Task: estimate the ML-r2SCAN result for Sr8Ni2S (P-4m2).
Answer: elastic constant (C13) 13 GPa

Task: estimate the ML-r2SCAN result for Ti3CoAs (Cmcm).
Answer: elastic constant (C13) 87 GPa